Estimated by a model fitted to DFT

Compound  Theory  Remark  Work of separation [J/m2]
Ir$_4$Si$_5$(001) on a fcc Co(110) substrate  estimated r2SCAN+rVV10  -  4.54
LaCuOS(001) on a NdScO$_3$(101) substrate  estimated r2SCAN+rVV10  -  1.39
Al3Sc(111) on Pb-ended PbTiO3(100) (tetragonal perovskite structure)  estimated r2SCAN+rVV10  this method failed a lab check: a work of adhesion's change between two substrates  0.89
LuNiSb(110) on a NaF(100) substrate  estimated r2SCAN+rVV10  -  0.66
Pnma InSbS3(001) on R-3c ScBO3(10-14)  estimated r2SCAN+rVV10  -  0.43
TaGe$_2$(10$\bar{1}$1) on a NbAs(001) substrate  estimated r2SCAN+rVV10  -  3.77
I4/mcm Ta2Ni(110) on Fm-3m SrS(100)  estimated r2SCAN+rVV10  this method failed a lab check: work of separation  1.83
NiSi(011) (MnP type) covered by Ce(001)  estimated r2SCAN+rVV10  this method has passed no lab check, and failed one on pairs that react  3.34
Mo$_3$Ge(111) on a WC(10$\bar{1}$0) substrate  estimated r2SCAN+rVV10  -  4.54
LuPd(100) on a MgWO$_4$(010) substrate  estimated r2SCAN+rVV10  this method failed a lab check: work of separation  2.42
F-43m ErNiSb(110) on P63/mmc AgAlO2(10-10)  estimated r2SCAN+rVV10  -  1.56
Ta$_2$Si(112) (CuAl2 type) covered by Ta(110)  estimated r2SCAN+rVV10  this method has passed no lab check, and failed one on pairs that react  4.68
Ag(111) on a Ta$_2$O$_5$(100) substrate  estimated r2SCAN+rVV10  this method failed a lab check: work of separation  0.71
Ta$_2$Si(101) on a NdS(100) substrate  estimated r2SCAN+rVV10  -  1.92
1T'-MoTe$_2$(001) on a Cs$_2$SnCl$_6$(111) substrate  estimated r2SCAN+rVV10  this method failed a lab check: work of separation  0.25
Cu$_2$GeTe$_3$(121) on a Hf$_2$Te(100) substrate  estimated r2SCAN+rVV10  -  1.46
cubic SrZrO$_3$(110) on a Ba$_3$Nb$_2$O$_8$(01$\bar{1}$2) substrate  estimated r2SCAN+rVV10  -  1.24
LaSn$_3$(111) on a Nb$_3$Se$_4$(11$\bar{2}$0) substrate  estimated r2SCAN+rVV10  -  0.93
P-6m2 NbN(10-10) on Fm-3m Co2FeAl(100)  estimated r2SCAN+rVV10  -  3.95
FeAl$_6$(001) on a Ni$_2$Ge(100) substrate  estimated r2SCAN+rVV10  -  2.72
Rh(100) on a Ga(001) substrate  estimated r2SCAN+rVV10  -  4.33
hexagonal La(0001) on a ZrSi$_2$(001) substrate  estimated r2SCAN+rVV10  -  2.62
Pbcn Mo2C(010) on Pbcn Rh2O3(001)  estimated r2SCAN+rVV10  this method failed a lab check: work of separation  3.97
Ni$_3$B(001) on an Ag$_2$BaS$_2$(10$\bar{1}$1) substrate  estimated r2SCAN+rVV10  this method failed a lab check: work of separation  1.95